Estimates, from a fitted model

For each compound: ML-estimated band gap [eV]; ML-estimated coefficient of thermal conductivity [W/(m K)]
NaMgAs$_{0.88}$V$_{0.12}$O$_{4}$, 4.34 2.8
CsSmTe$_{2}$, 2.24 1.1
BaSrTiTe$_{4}$, 0.77 0.57
S3Te, 1.99 1.6
NaZn2AlCl2O3, 5.71 2.7
La0.95Ce0.05Fe4P12, 0.17 10
Lu0.77Tb0.23VO4, 3.62 6.4
Fm-3m Pb0.9Pr0.1Se, 0.35 0.9
Al$_{0.9}$Mn$_{0.1}$N, 5.06 18
Rb$_{0.25}$K$_{0.75}$SbSe$_{2}$, 1.56 0.74
Tl3Pd0.9Ge0.1I5, 1.36 0.39
orthorhombic CaMo$_{6}$O$_{10}$ (Pnma, orthorhombic), 0.94 4.3
Rb$_{2}$BTeI$_{9}$, 1.68 0.32
KNb$_{2}$PO$_{8}$, 3.73 2.3
La$_{1.4}$In$_{0.6}$O$_{3}$, 4.18 3.8
hexagonal ordered SrTe$_{0.5}$Se$_{0.5}$ (P6$_{3}$mc, hexagonal), 3.53 4.0
cubic CsZr$_{0.8}$W$_{1.2}$O$_{6}$ (Fd$\bar{3}$m, cubic), 3.72 1.7
Si$_{0.25}$Sn$_{0.75}$OF$_{2}$, 4.74 3.9
CsTaS$_{2}$O$_{7}$, 4.42 1.8
Cs$_{2}$SnBr$_{2.8}$Cl$_{3.2}$, 3.60 0.58
Ba$_{0.23}$Hg$_{0.77}$Se, 1.35 0.38
Lu0.91La0.09PO4, 8.56 6.3
SbTeCl, 1.37 1.2
KTbZnTe$_{3}$, 1.73 1.0